Estimates, from a fitted model

For each compound: ML-estimated thermal conductivity κ [W/(cm K)]; ML-estimated highest phonon frequency ω_max [THz]; ML-estimated bulk modulus B [GPa]; ML-estimated Debye temperature [kelvins]; ML-estimated enthalpy of formation ΔH_f [eV/atom]
RbNbO2 = 0.068 18.7 130 430 -2.32
NaGaSe2 = 0.0162 7.85 31 207 -1.02
Rb₂LiSb = 0.0114 12.7 15 154 -0.53
BaNa₂Cl₄ = 0.0131 6.83 25 237 -2.47
ZrHgO₃ = 0.0311 20.5 160 329 -2.42
BaAg₆Se₄ = 0.00247 5.71 50 168 -0.56
FeBrO = 0.069 18.3 33 234 -1.25
Sc₀.₂₄Yb₁.₇₆Si₂O₇ (No. 12) = 0.0419 31.4 150 501 -3.49
Ru₀.₉₇Ir₀.₀₃Se₂ = 0.095 8.84 160 398 -0.57
YPSe₀.₂S₃.₈ = 0.0178 17.8 43 282 -1.22
CoBiSBr₂ = 0.0080 10.2 28 160 -0.56
Mg₀.₇₁Ta₀.₂₉PbO₃ = 0.0178 21.2 120 355 -2.07
Zr₀.₈₅Ti₀.₁₅C₀.₉₆ = 0.289 18.1 220 720 -1.05
Ba₆Al₂ZnSiP₈ = 0.0109 14.6 48 274 -1.09
Ba₀.₄Mn₀.₀₀₁F₂.₆ = 0.0112 22.8 21 198 -1.66
Ba₃Bi₃Na₆P₂₂ = 0.0098 14.4 30 247 -0.46
Fe₀.₁₇Ga₁.₈₃O₃ = 0.070 23.1 200 558 -2.18
La9NdNb3B3O27 = 0.0130 36.6 110 393 -3.49
EuRuP = 0.073 10.5 90 269 -1.05
Al2GeO5 = 0.085 29.5 160 723 -2.93
LiInMg = 0.394 9.15 36 269 -0.20
LuBi₀.₀₂Ge₁.₉₈ = 0.159 6.73 90 280 -0.62
In₃CuO₅ = 0.083 19.6 170 386 -1.66
Cu2Ge = 0.58 7.30 120 317 -0.03